According to ML-r2SCAN+rVV10 with HSE06 band edges, rhombohedral CuFeO2(01-12) covered by orthorhombic ScGe2(010) (remark: this method failed a lab check) has an electron barrier height of 0.73 eV. At the ML-r2SCAN+rVV10 with HSE06 band edges level, monoclinic As2S3(010) covered by B2 TbMg(100) (remark: this method failed a lab check; 4f levels left out) shows an electron barrier height of 1.43 eV. According to ML-r2SCAN+rVV10 with HSE06 band edges, mullite-type Bi2Al4O9(100) covered by MAX-phase Zr2InN(0001), coincidence cell 3 (remark: this method failed a lab check) has an electron barrier height of 1.38 eV. At the ML-r2SCAN+rVV10 with HSE06 band edges level, hexagonal CuI(0001)A covered by γ′-Cu3Al(001) (remark: this method failed a lab check) shows an electron barrier height of 1.98 eV. According to ML-r2SCAN+rVV10 with HSE06 band edges, cuprite Cu2O(111) covered by β-MoTe2(001) (remark: this method failed a lab check) has an electron barrier height of 1.12 eV. According to ML-r2SCAN+rVV10 with HSE06 band edges, rhombohedral MoS2(0001) covered by bcc Li(100), coincidence cell 2 (remark: this method failed a lab check) has an electron barrier height of 0.46 eV. According to ML-r2SCAN+rVV10 with HSE06 band edges, cubic InSb(110) covered by fcc Cu(111) (remark: this method failed a lab check) has an electron barrier height of -0.27 eV. At the ML-r2SCAN+rVV10 with HSE06 band edges level, β-FeSi2(110) covered by face-centered cubic Ag(100) (remark: this method failed a lab check) shows an electron barrier height of 1.22 eV. At the ML-r2SCAN+rVV10 with HSE06 band edges level, cubic RuSi(110) covered by tetragonal CuAu(110) (remark: this method failed a lab check) shows an electron barrier height of 0.45 eV. At the ML-r2SCAN+rVV10 with HSE06 band edges level, cubic TlBr(110) covered by B2 HoMg(110) (remark: this method failed a lab check; 4f levels left out) shows an electron barrier height of -0.19 eV. According to ML-r2SCAN+rVV10 with HSE06 band edges, orthorhombic Bi2S3(100) covered by marcasite-type NiSb2(010) (remark: this method failed a lab check) has an electron barrier height of -0.01 eV. According to ML-r2SCAN+rVV10 with HSE06 band edges, trigonal SrMg2As2(10-11) covered by hexagonal LaGa2(10-12) (remark: this method failed a lab check) has an electron barrier height of 0.52 eV. According to ML-r2SCAN+rVV10 with HSE06 band edges, CdSb-type ZnAs(001) covered by cubic HfN(100) (remark: this method failed a lab check) has an electron barrier height of 0.68 eV. At the ML-r2SCAN+rVV10 with HSE06 band edges level, SnSe(010) (Cmcm) covered by cubic ZrRh3(110) (remark: this method failed a lab check) shows an electron barrier height of 0.03 eV. According to ML-r2SCAN+rVV10 with HSE06 band edges, Pm-3m BaNbO3(100) on I4/mmm Ba2ZrO4(001) (remark: this method failed a lab check) has an electron barrier height of 0.44 eV. At the ML-r2SCAN+rVV10 with HSE06 band edges level, monoclinic As2Se3(010) covered by CsCl-type PrHg(111) (remark: this method failed a lab check; 4f levels left out) shows an electron barrier height of 1.04 eV. According to ML-r2SCAN+rVV10 with HSE06 band edges, tetragonal CuGaTe2(103) covered by orthorhombic Y3Ge4(001) (remark: this method failed a lab check) has an electron barrier height of 0.74 eV. According to ML-r2SCAN+rVV10 with HSE06 band edges, orthorhombic PbZrO3(001) covered by L12 HfIr3(100) (remark: this method failed a lab check) has an electron barrier height of 0.66 eV. According to ML-r2SCAN+rVV10 with HSE06 band edges, sulvanite-type Cu3TaTe4(110) covered by orthorhombic RuB2(110) (remark: this method failed a lab check) has an electron barrier height of 0.82 eV. At the ML-r2SCAN+rVV10 with HSE06 band edges level, rhombohedral Ba3As2O8(0001) covered by bcc Nb(110) (remark: this method failed a lab check) shows an electron barrier height of 0.99 eV. At the ML-r2SCAN+rVV10 with HSE06 band edges level, rhombohedral NaLuS2(0001) covered by cubic BaMoO3(110), coincidence cell 2 (remark: this method failed a lab check) shows an electron barrier height of 2.16 eV. At the ML-r2SCAN+rVV10 with HSE06 band edges level, tetragonal BaWO4(001) covered by fcc Pd(100) (remark: this method failed a lab check) shows an electron barrier height of 2.32 eV. At the ML-r2SCAN+rVV10 with HSE06 band edges level, rhombohedral MgAl2Se4(0001) covered by hexagonal NbSe2(0001) (remark: this method failed a lab check) shows an electron barrier height of 1.80 eV. At the ML-r2SCAN+rVV10 with HSE06 band edges level, orthorhombic CaBr2(110) covered by fcc Au(111) (remark: this method failed a lab check) shows an electron barrier height of 3.01 eV. At the ML-r2SCAN+rVV10 with HSE06 band edges level, Fm-3m La(110) on Fm-3m PoO2(111) (remark: this method failed a lab check) shows an electron barrier height of -0.21 eV. At the ML-r2SCAN+rVV10 with HSE06 band edges level, Pbcn Mo2C(010) on Fm-3m MgO(100), fit 2 (remark: this method failed a lab check) shows an electron barrier height of 2.75 eV. At the ML-r2SCAN+rVV10 with HSE06 band edges level, cubic Rb2TeCl6(111) covered by α-Ta(110) (remark: this method failed a lab check) shows an electron barrier height of 0.71 eV. According to ML-r2SCAN+rVV10 with HSE06 band edges, cubic ScF3(110) covered by tetragonal CoPt(100) (remark: this method failed a lab check) has an electron barrier height of 2.37 eV. At the ML-r2SCAN+rVV10 with HSE06 band edges level, Pm-3m Ti3AlN(110) on Cmcm InVO4(010) (remark: this method failed a lab check) shows an electron barrier height of 0.85 eV. According to ML-r2SCAN+rVV10 with HSE06 band edges, R-3m PtCoO2(0001) on Pm-3m CsBr(110) (remark: this method failed a lab check) has an electron barrier height of 1.85 eV. At the ML-r2SCAN+rVV10 with HSE06 band edges level, orthorhombic PdS2(001) covered by cubic SrHg(100) (remark: this method failed a lab check) shows an electron barrier height of 0.26 eV. According to ML-r2SCAN+rVV10 with HSE06 band edges, rhombohedral AlF3(01-12) covered by monoclinic NbAs2(10-1) (remark: this method failed a lab check) has an electron barrier height of 3.11 eV.